Formula & Functional & Remark & E$_{c}$ − E$_{F}$ at the interface [eV] \\
\hline
AlN(000-1) contacted by RuZn$_{3}$ & ML-r2SCAN with HSE06 band edges & this method failed a lab check & 3.23 \\
Si(100) contacted by La$_{4}$Rh$_{3}$, with Ba segregation & ML-r2SCAN with HSE06 band edges & this method failed a lab check & 0.26 \\